Estimates for ideal, clean interfaces

crystal & functional & remark & work of separation [J/m²] \\
\hline
CaSnO$_3$(100) (Pnma) covered by MnTiO$_3$(01$\bar{1}$2) (R$\bar{3}$) & estimated r²SCAN+rVV10 & - & 1.72 \\
Pnma PdGe(111) on P6/mmm YB2(10-10) & estimated r²SCAN+rVV10 & - & 3.07 \\
CsBr(110) (Pm$\bar{3}$m) covered by CdSe(110) (F$\bar{4}$3m) & estimated r²SCAN+rVV10 & - & 0.35 \\
La$_2$O$_2$S(0001) (P$\bar{3}$m1) covered by ZrGe(001) (Pnma) & estimated r²SCAN+rVV10 & this method failed a lab check: work of separation & 1.57 \\
Ho$_2$O$_2$Se(01$\bar{1}$1) (P$\bar{3}$m1) covered by TbHg(100) (Pm$\bar{3}$m) & estimated r²SCAN+rVV10 & this method failed a lab check: work of separation & 2.02 \\
Au(100) (Fm$\bar{3}$m) covered by LaPt$_2$(100) (Fd$\bar{3}$m) & estimated r²SCAN+rVV10 & - & 3.1 \\
CuAlS$_2$(110) (I$\bar{4}$2d) covered by HgCdTe$_2$(112) (P$\bar{4}$m2) [zincblende (110)] & estimated r²SCAN+rVV10 & - & 0.31 \\
LaGa$_2$(0001) (P6/mmm) covered by PdCoO$_2$(0001) (R$\bar{3}$m) & estimated r²SCAN+rVV10 & - & 5.21 \\
Cu(111) (Fm$\bar{3}$m) covered by Ni(110) (Fm$\bar{3}$m) & estimated r²SCAN+rVV10 & - & 3.48 \\
TaN(11$\bar{2}$0) (P$\bar{6}$m2) covered by Pd$_2$Si(0001) (P$\bar{6}$2m) & estimated r²SCAN+rVV10 & - & 3.28 \\
Pm-3m TbHg(111) on R-3m PdCoO2(0001) & estimated r²SCAN+rVV10 & - & 4.63 \\
Fm-3m VN(100) on P6/mmm LaGa2(0001) & estimated r²SCAN+rVV10 & - & 1.93 \\